Machine-learning estimates, not calculations

Calculations on O at a Si site beside Fe in place of one Si atom in diamond cubic Si [Fd-3m] with estimated HSE06 yield a binding energy for all-neutral constituents of 1.39 eV.
Calculations on Se on O's site next to interstitial Cl in α-Al2O3 with surrogate HSE06 yield a binding energy of the neutral pair of 0.51 eV.
Calculations on Br substituting for N next to Cu at a site normally held by B in h-BN with ML-predicted HSE06 (remark: shallow levels aren't counted) yield a E(-1/-2) − E_VBM of 5.12 eV.
With ML-predicted r2SCAN, we obtain for N atom at an interstitial site in charge state -3 in ZnTe (zinc-blende) a rate-limiting migration barrier of 1.44 eV.
Calculations on B at a Si site next to substitutional Sb on the Si sublattice in 4H-SiC [P63mc] with ML-predicted HSE06 yield a binding energy of the pair in charge state 0 of 0.62 eV.
Calculations on the Ge_Ti-Mg_Ti pair in rutile TiO2 with ML-HSE06 yield a pair binding energy for a Fermi level at the host's own trapped hole's level of 0.17 eV.
Calculations on the -1 state of H_i in GaN [P63mc] (wurtzite) with ML-estimated r2SCAN yield a rate-limiting migration barrier of 1.65 eV.
Calculations on the H_i-N_i complex in polar orthorhombic HfO2 with ML-predicted HSE06 (remark: shallow levels aren't counted) yield a location of ε(0/-2) above the valence band edge of 4.28 eV.
Calculations on a complex of substitutional As on the N sublattice and Sb on the Al site in wurtzite AlN with ML-HSE06 yield a binding energy (Fermi level at the valence band's top) of -1.68 eV.
With ML-predicted r2SCAN, we obtain for vacancy-mediated P diffusion in La2O3 [P-3m1] (hexagonal, on O's site, paired with a vacancy of O, charge +1) a migration enthalpy of 1 eV.
Calculations on F_O bound to a nearest-neighbour O vacancy carrying total charge +3 in wurtzite BeO with ML-estimated r2SCAN yield a long-range migration barrier of 2 eV.
With ML-estimated HSE06, we obtain for the In_Mo-Nb_Mo pair in 2H-MoS2 [P63/mmc] a complex binding energy for total charge -1 of -0.15 eV.